ML-r2SCAN meta-GGA gives VSm2Li3S4O3 (Cmc21) an n-type DOS effective mass of 5.9 m0.
ML-r2SCAN+rVV10 predicts that Rb3InP2 (Ibam) has an n-type DOS effective mass of 0.186 m0.
ML-r2SCAN meta-GGA gives Cu9TiNa21S17 (P-1) an n-type DOS effective mass of 5.8 m0.
ML-r2SCAN+rVV10 predicts that ThAg3LiTe4 (P-43m) has an n-type DOS effective mass of 1.50 m0.
ML-r2SCAN meta-GGA gives Y2ZnTi3O10 (I-4m2) an n-type DOS effective mass of 1.11 m0.
ML-r2SCAN+rVV10 predicts that Fr2PdBr6 (Fm-3m) has an n-type DOS effective mass of 1.18 m0.
ML-r2SCAN meta-GGA predicts that C20H8Cl2N4O4 (P21/c) has an n-type DOS effective mass of 6.5 m0.
ML-r2SCAN+rVV10 predicts that C16H18Cs2Br4O12V2 (P-1) has an n-type DOS effective mass of 11.6 m0.
ML-r2SCAN+rVV10 gives WLaO5 (P-1) an n-type DOS effective mass of 6.6 m0.
ML-r2SCAN+rVV10 predicts that C6H4F3CsN2O3 (P21/m) has an n-type DOS effective mass of 6.9 m0.
ML-r2SCAN meta-GGA gives Na3As3Al4O12 (P63mc) an n-type DOS effective mass of 2.37 m0.
ML-r2SCAN meta-GGA predicts that CsMgRhF6 (Imma) has an n-type DOS effective mass of 5.4 m0.
ML-r2SCAN meta-GGA predicts that ReMg2K5Br2N10 (C2/c) has an n-type DOS effective mass of 5.0 m0.
ML-r2SCAN+rVV10 gives Na8Li3VSb2PtSe4 (P21/c) an n-type DOS effective mass of 3.2 m0.
ML-r2SCAN+rVV10 predicts that InTl6LiCs5Br13 (P21/m) has an n-type DOS effective mass of 1.10 m0.
ML-r2SCAN meta-GGA predicts that LiTaOsGe (F-43m) has an n-type DOS effective mass of 0.67 m0.